Surrogate-model predictions

estimated HSE06 gives the Sr_In-Na_i pair in crystalline InGaZnO4, with Ga and Zn ordered in rows a binding energy with pair and constituents neutral of 2.99 eV.
surrogate HSE06 gives Ag on Si's site next to Zr on Si's site in beta-Si3N4 (remark: shallow levels aren't counted) a ε(0/-1) − E_V of 0.88 eV.
ML-estimated HSE06 predicts that a nearest-neighbor pair of Ti on the Zr site and Ta on the Zr site in monoclinic ZrO2 has a binding energy (attraction positive) for Ta_Zr(+1) + Ti_Zr(0) → Ta_Zr–Ti_Zr(+1) of 0.08 eV.
ML-estimated HSE06 gives a complex of a Ti atom occupying an Al site and an extra, interstitial Mn atom in wurtzite AlN (remark: shallow levels aren't counted) a +4/+3 charge-state transition energy above the VBM of 0.13 eV.